Estimates for ideal, clean interfaces

compound & functional & remark & work of separation [J/m²] \\
\hline
Ca(111) [Fm$\bar{3}$m] grown on NiSb(10$\bar{1}$0) [P6$_3$/mmc] & estimated r²SCAN+rVV10 & - & 2.1 \\
Pt$_3$Ge$_2$(101) [Pnma] grown on Y$_2$C(10$\bar{1}$4) [R$\bar{3}$m] & estimated r²SCAN+rVV10 & - & 2.9 \\
CoSn(20$\bar{2}$1) [P6/mmm] grown on ZnGeN$_2$(100) [Pna2$_1$] & estimated r²SCAN+rVV10 & this method failed a lab check: work of separation & 1.9 \\
R-3c LaCuO3(01-12) on Cmc21 K2Se3(010) & estimated r²SCAN+rVV10 & this method failed a lab check: work of separation & 1.1 \\
PdSb$_2$(100) [Pa$\bar{3}$] grown on WN(10$\bar{1}$0) [P$\bar{6}$m2] & estimated r²SCAN+rVV10 & - & 0.9 \\
P6/mmm SrAg5(11-21) on Cmcm Ta3N5(110) & estimated r²SCAN+rVV10 & this method failed a lab check: work of separation & 1.4 \\
Pm-3m MgAg(110) on I41/amd Sn(101) & estimated r²SCAN+rVV10 & - & 1.4 \\
V$_3$B$_2$(100) [P4/mbm] grown on Nb(100) [Im$\bar{3}$m] & estimated r²SCAN+rVV10 & - & 5 \\
SiC(100) [F$\bar{4}$3m] grown on BiOI(001) [P4/nmm] & estimated r²SCAN+rVV10 & - & 0.5 \\
NbRu(111) [P4/mmm] grown on FePt(001) [P4/mmm] & estimated r²SCAN+rVV10 & - & 4.6 \\
TiRe(100) [Pm$\bar{3}$m] grown on Ni$_3$Ge(100) [Pm$\bar{3}$m] & estimated r²SCAN+rVV10 & - & 5.4 \\
Cmc21 Si2N2O(110) on Fdd2 PdF4(010) & estimated r²SCAN+rVV10 & - & 2.9 \\